Properties predicted by machine learning for real and hypothetical materials (not calculations):

PtAuGa2 (space group P-3m1)
functional: ML-r²SCAN
plasma energy ħω_p: 7.44 eV

film of a-As0.9Hf0.1O2.1N0.23 on InGaP2
functional: ML-r2SCAN with hybrid band edges
remark: a learned potential made the glass; this method failed a lab check
conduction band offset E_c(As0.9Hf0.1O2.1N0.23) − E_c(InGaP2): 1.55 eV

amorphous SiO2/HfO2 with an oxide layer of 75% Ta and 25% Zr
functional: ML-r²SCAN
remark: a learned potential made the glass; this method failed a lab check; the HfO2 is largely crystalline
V_th shift: -0.155 V

ZnSiAsP (space group Cc, No. 9), germanium-on-phosphorus substitution
functional: ML-HSE
remark: further charges may be stable
transition level ε(0/−) measured from the VBM: 0.53 eV

P-4m2 InGaSb2 (100) [zincblende (110)] on top of Pnma Rb2ZnCl4 (001)
functional: ML-r2SCAN+rVV10
remark: this method failed a lab check
separation work: 0.20 J/m²

Au3KMoSe8 (space group I4mm, No. 107)
functional: ML-r²SCAN
remark: without LO-TO splitting
ω_max(Γ): 307 cm⁻¹

Yb2InAs3 (space group P6/mmm, No. 191)
functional: ML-GGA-PBEsol
shear modulus of elasticity: 30.8 GPa

Rb2Na4TlBr9 (space group P2_12_12_1, No. 19), polonium-on-bromine substitution
functional: ML-DD-RSH-CAM
remark: further charges may be stable
transition level ε(+/0) measured from the VBM: 2.68 eV

glassy Al0.64Mg0.36O1.32
functional: ML-r²SCAN
remark: a learned potential made the glass
ΔE_f: -3.02 eV/atom

Ti4Ta2Si (space group C2/m, No. 12)
functional: ML-r²SCAN
plasma energy ħω_p: 2.98 eV

Be solute in Al at 550 K
functional: ML-r²SCAN
free energy of grain boundary segregation: -0.38 eV

GeNbSe4 (space group P-3m1, No. 164)
functional: ML-r2SCAN+rVV10
estimated E_gap: 0.00 eV

CsNaS (space group P4/nmm)
functional: ML-r²SCAN
high-frequency dielectric constant ε_∞ (r2SCAN): 3.56

amorphous Sn48Si37Y8W7 oxide
functional: ML-r2SCAN with HSE06's shift
remark: a learned potential made the glass; this method failed a lab check
estimated optical gap E_opt from Tauc extrapolation: 3.79 eV

Hf12ZrO7 (space group R-3), neutral Zr vacancy, Zr-rich
functional: ML-r²SCAN
energy of formation: 2.93 eV

amorphous S29As10Se61
functional: ML-r²SCAN
remark: a learned potential made the glass
static dielectric constant: 7.34

PrCa3O4 (space group Pm-3n, No. 223), neutral vacant oxygen site, O-rich limit
functional: ML-r²SCAN
energy of formation: 6.82 eV

NbZnGa (space group Amm2, No. 38)
functional: ML-r²SCAN
enthalpy of formation: -0.33 eV/atom

CdAl4As4Se (space group R3m, No. 160), temperature: 300
functional: ML-r²SCAN
direction-averaged phonon thermal conductivity of the isotopically pure crystal at 300 K from the Boltzmann transport equation with r2SCAN: 16.1 W/(m·K)

amorphous SiO2/HfO2 stack with an oxide layer whose cations are 50% magnesium and 50% samarium
functional: ML-r²SCAN
remark: a learned potential made the glass; this method failed a lab check; the HfO2 is largely crystalline
V_th shift: -0.430 V

PuBr2H2 (space group Cmmm)
functional: ML-HSE
estimated E_gap: 2.15 eV

MgSeO4·2H2O (space group R3)
functional: ML-r²SCAN
estimated E_gap: 4.83 eV

Co3Ga (space group P6_3/mmc, No. 194), (10-10)-oriented surface
functional: ML-r²SCAN
surface formation energy: 1.55 J/m²

Ti3Sn on an a-HfSiO4 substrate
functional: ML-r²SCAN
remark: a learned potential made the glass; this method failed a lab check
metal gate effective work function: 4.06 eV